These calculated values have been blurred a little, so none is exact

approximate HSE run on 4H-SiC, fluorine-scandium pair (F_C–Sc_Si) finished: binding energy for (F_C-Sc_Si)^+ from F_C^2+ + Sc_Si^- (> 0 is attractive) = 2.56 eV
approximate HSE run on cubic Y2O3, germanium-germanium pair (Ge_Y–Ge_Y) (remark: some electrons of Ge_Y–Ge_Y(-4) may be the host's own; the host may rearrange around Ge_Y–Ge_Y(-4); some electrons of Ge_Y(-2) may be the host's own) finished: binding energy for (Ge_Y-Ge_Y)^4- from Ge_Y^2- + Ge_Y^2- (> 0 is attractive) = 0.01 eV
approximate HSE run on HfO2 (Pca2_1), hydrogen-oxygen pair (H_i–O_i) finished: ε(2+/+) − E_v = 0.61 eV
approximate HSE run on beta-Ga2O3 (C2/m), chlorine-magnesium pair (Cl_O–Mg_Ga) finished: binding energy for E_F at midgap (> 0 is attractive) = 0.68 eV